Estimates, from a fitted model

# ML-estimated low-frequency dielectric constant; ML-estimated formation energy [eV/atom]; ML-estimated Debye temperature [K]
YH3CSeO7: 7.5, -1.7, 355
Cmc21 Ti2N2O: 33, -2.0, 575
Ca7Mn4O15: 22, -2.8, 591
tetragonal PbZr0.87Ti0.13O3 (No. 99): 120, -2.7, 336
GaC8NO8: 3.8, -0.77, 298
ScZnF5: 7.8, -3.6, 417
FeNbO9Sc2Ti: 28, -3.1, 556
YCa2SbO6: 16, -3.0, 537
Sr2FeGe2O7: 10, -2.4, 375
Ca3EuZn2Sb2P2: 19, -1.0, 265
LiZnF3: 9, -2.9, 464
Ho2Si4O11: 7.6, -3.4, 484
Cd1.45In1.1Sn0.414Rh0.036O4: 16, -1.7, 367
Ca2B4EuCoO11: 10, -2.9, 502
TbEr2IO4: 13, -3.6, 280
Pr6Cd3Ge2O16: 18, -2.9, 359
Mg0.4Cu0.6Ti2O5: 22, -2.9, 592
Pb0.33Cd0.67F2: 13, -2.4, 270
Cd2SeCl6: 7.9, -0.9, 167
LaHO2: 18, -2.8, 341
Yb2TlCl7: 8, -2.2, 166
KNiB3O6: 5.5, -2.4, 469
Sr3W2C3O15: 12, -2.4, 338
monoclinic K5Li6(EuO2)11 (No. 5): 14, -2.9, 349
BaGeSi3O9: 7.5, -3.0, 560
Ti0.594C0.5S0.396N0.51: 25, -1.0, 554
SiGaZnHO5: 7.7, -2.3, 503
rhombohedral Sr3HoAs3O12 (No. 166): 11, -2.7, 395
Ba4NdB3O10: 12, -3.2, 327
Ag3PS3: 15, -0.23, 153
K2Tb3SnBr13: 10, -1.9, 135
Ca3Ta4Cu2O15: 23, -2.9, 409